Machine-learning estimates, not calculations

crystal	symmetry	system	functional	remark	result
zinc-blende SiGe	F-43m	copper interstitial next to interstitial fluorine, an ordered alloy	surrogate HSE06	shallow levels aren't counted	transition level for +2/0 relative to the VBM 0.04 eV
α-quartz SiO2	P3221	Ga-on-O substitution directly beside the Zr-on-Si substitution	surrogate HSE06	shallow levels aren't counted	ε(+1/0) referenced to the valence band edge 3.95 eV
wurtzite BeO	-	+4 state of Ti_int	estimated r2SCAN	-	energy barrier for diffusion (excluding formation) 2.29 eV
InGaZnO4	P2/m	single N atom replacing O and the Be interstitial side by side, an ordered alloy	surrogate HSE06	shallow levels aren't counted	energy of the +2/+1 transition above the valence band top 0.53 eV
tetragonal rutile SnO2	-	interstitial vanadium atom neighboring Sr replacing Sn	ML-predicted HSE06	-	E_bind (Fermi energy at the valence band edge, energy released on pairing) 0.85 eV
θ-Al2O3	-	S on O's site next to Sc on Al's site	surrogate HSE06	-	binding energy (attraction positive) for S_O(+3) + Sc_Al(0) → S_O–Sc_Al(+3) 0.5 eV
BAs	F-43m	Cu migration by the interstitial mechanism, zinc-blende, charge 0	ML-predicted r2SCAN	-	activation energy for migration 1.09 eV
TiSi2	Fddd	Ca on the Ti site paired with a Ti vacancy, C54	ML-estimated r2SCAN	-	diffusion barrier 3.68 eV
silicon	-	S on the Si sublattice and the Fe_i defect side by side	ML-HSE06	shallow levels aren't counted	+1/0 level relative to the VBM 0.68 eV
rhombohedral perovskite LaAlO3	-	Hf_Al-Ti_La pair	surrogate HSE06	-	binding energy (positive if they attract) (Hf_Al(+1) + Ti_La(0) → Hf_Al–Ti_La(+1)) 0.31 eV
TiO2	P42/mnm	interstitial H [-1], rutile	ML-estimated HSE06	-	migration energy 0.85 eV
Ge	Fd-3m	Fe migration by the vacancy mechanism, diamond-cubic, on Ge's site, paired with a vacancy of Ge, charge +3	ML-predicted r2SCAN	-	diffusion barrier 1.29 eV